Learned estimates of DFT results for materials that may not exist (not first-principles results).

Formula	Functional	Remark	Result
crystalline Ru3Ti–a-ZrO2 interface, with 2 interfacial O atoms per nm²	ML-r2SCAN	a learned potential made the glass	unrelaxed work of separation 3.38 J/m2
bilayer of Sb2S3	ML-r2SCAN+rVV10	this method failed a lab check	W_sep 0.291 J/m2